Estimates, from a fitted model

Columns: ML-estimated formation enthalpy [eV/at.]; ML-estimated melting temperature T_m [K]; ML-estimated highest phonon frequency ω_max [cm⁻¹]; ML-estimated Debye temperature [K]; ML-estimated modulus of rigidity [gigapascals]
BiF2: -2.06, 855, 383, 220, 24.6
NaH2: -0.20, 552, 1291, 470, 13.8
LiS: -1.14, 924, 518, 400, 19.9
C3Ce2N6: -0.85, 1498, 2011, 380, 37.6
Sc3Au: -0.51, 1543, 248, 240, 25.6
AsF2: -1.85, 398, 620, 200, 8.9
Ge2Pd: -0.34, 900, 221, 260, 35.1
HoSeCl: -2.32, 1566, 245, 200, 18.6
Y0.3Sc0.7H1.9: -0.73, 1500, 1275, 610, 62
Hg2BiI4Cl3: -0.57, 560, 263, 100, 6.9
Co2Ir3O8: -1.01, 1597, 712, 380, 68
Co2RuSi: -0.34, 1582, 304, 440, 91
SrPtO3: -1.77, 1716, 640, 360, 64
Y3Ni10Pd4: -0.44, 1685, 296, 360, 65
Cr3B2: -0.38, 2201, 753, 820, 191
molybdenum oxydibromide: -1.19, 816, 740, 180, 17.0